Machine-learning estimates, not calculations

ML-estimated hybrid DFT (HSE06) gives Nb on Zr's site next to Ti on Zr's site in monoclinic ZrO2 (P21/c) (remark: shallow levels aren't counted) a transition level above valence band (+1/0) of 3.52 eV.

ML-estimated hybrid DFT (HSE06) gives a vacancy–vacancy defect pair (VAl–VAl) in theta-aluminum(III) oxide (remark: shallow levels aren't counted) a transition level above valence band (-5/-6) of 3.34 eV.

surrogate hybrid DFT (HSE06) predicts that C on O's site next to a vacancy of La in hexagonal La2O3 (P-3m1) (remark: shallow levels aren't counted) has a transition level above valence band (-3/-4) of 3.93 eV.

ML-estimated hybrid DFT (HSE06) gives a Sr–B defect pair (SrZn–BIn) in indium gallium zinc oxide (InGaZnO4) (P2/m, no. 10) (alloy in an ordered configuration) (remark: shallow levels aren't counted) a transition level above valence band (+2/+1) of 0.15 eV.

ML-estimated hybrid DFT (HSE06) gives an I–Cd defect pair (IO–CdHf) in hafnium zirconate (HfZrO4) (Pc, no. 7) (alloy in an ordered configuration) (remark: shallow levels aren't counted) a transition level above valence band (+6/+5) of 0.07 eV.

estimated hybrid DFT (HSE06) gives Ca on Ga's site next to Mo on Ga's site in beta-Ga2O3 (C2/m) (remark: shallow levels aren't counted) a transition level above valence band (+2/+1) of 1.76 eV.

ML-predicted hybrid DFT (HSE06) gives a Mg–Br defect pair (MgHf–BrO) in ferroelectric orthorhombic hafnium(IV) oxide (remark: shallow levels aren't counted) a transition level above valence band (+3/+1) of 0.84 eV.

surrogate hybrid DFT (HSE06) gives a defect pair of a Fe interstitial and vanadium on a lattice site in diamond cubic elemental silicon (remark: shallow levels aren't counted) a transition level above valence band (+1/0) of 0.66 eV.

ML-predicted hybrid DFT (HSE06) gives a defect pair of vanadium on a lattice site and Al on a lattice site in cubic diamond (carbon) (remark: shallow levels aren't counted) a transition level above valence band (-1/-2) of 4.97 eV.

ML-estimated hybrid DFT (HSE06) predicts that Cl on As's site next to Zn on Ga's site in zinc-blende GaAs (F-43m) (remark: shallow levels aren't counted) has a transition level above valence band (+1/-1) of 1.28 eV.

ML-hybrid DFT (HSE06) predicts that an O–Ta defect pair (O(i)–Ta(B)) in boron nitride (BN) (F-43m, no. 216) (remark: shallow levels aren't counted) has a transition level above valence band (0/-1) of 4.49 eV.

ML-predicted hybrid DFT (HSE06) predicts that a P–In defect pair (PCa–InCa) in fluorite calcium difluoride (remark: shallow levels aren't counted) has a transition level above valence band (0/-1) of 7.26 eV.

ML-estimated hybrid DFT (HSE06) predicts that Al on Si's site next to Na on C's site in 4H-SiC (P63mc) (remark: shallow levels aren't counted) has a transition level above valence band (-1/-2) of 2.1 eV.

ML-predicted hybrid DFT (HSE06) predicts that a C–vacancy defect pair (C(i)–V(Si)) in zirconium(IV) silicate (ZrSiO4) (I4_1/amd, no. 141) (remark: shallow levels aren't counted) has a transition level above valence band (-2/-3) of 4.35 eV.

estimated hybrid DFT (HSE06) gives a Na–Li defect pair (Na(i)–Li(Si)) in disilicon dinitride oxide (Si2N2O) (Cmc2_1, no. 36) (remark: shallow levels aren't counted) a transition level above valence band (0/-1) of 1.76 eV.

surrogate hybrid DFT (HSE06) gives N on O's site next to Ti on In's site in bixbyite In2O3 (Ia-3) (remark: shallow levels aren't counted) a transition level above valence band (+4/+3) of 0.88 eV.

ML-predicted hybrid DFT (HSE06) predicts that a C–vacancy defect pair (C(i)–V(Se)) in 2H-tungsten(IV) selenide (remark: shallow levels aren't counted) has a transition level above valence band (0/-1) of 1.31 eV.

surrogate hybrid DFT (HSE06) predicts that a Re–K defect pair (ReAl–KAl) in wurtzite aluminium nitride (P6_3mc, no. 186) (remark: shallow levels aren't counted) has a transition level above valence band (0/-1) of 3.11 eV.

ML-hybrid DFT (HSE06) predicts that a Sn–P defect pair (SnGe–PGe) in hexagonal germanium(IV) oxide (remark: shallow levels aren't counted) has a transition level above valence band (+1/-1) of 4.86 eV.

ML-hybrid DFT (HSE06) gives a Be–Nb defect pair (Be(i)–Nb(Zn)) in wurtzite zinc monoxide (P6_3mc, no. 186) (remark: shallow levels aren't counted) a transition level above valence band (+4/+3) of 1.34 eV.

estimated hybrid DFT (HSE06) predicts that C on N's site next to interstitial O in wurtzite GaN (P63mc) (remark: shallow levels aren't counted) has a transition level above valence band (+1/0) of 1.05 eV.

ML-estimated hybrid DFT (HSE06) gives a Li–Fe defect pair (Li(i)–Fe(i)) in β-trisilicon tetranitride (P6_3/m, no. 176) (remark: shallow levels aren't counted) a transition level above valence band (+1/-1) of 4.32 eV.

estimated hybrid DFT (HSE06) gives a vacancy–Cl defect pair (VMg–ClO) in rock-salt magnesium monoxide (remark: shallow levels aren't counted) a transition level above valence band (+2/+1) of 0.12 eV.

estimated hybrid DFT (HSE06) gives Al on Zn's site next to Ti on Zn's site in zinc-blende ZnS (F-43m) (remark: shallow levels aren't counted) a transition level above valence band (+1/0) of 2.96 eV.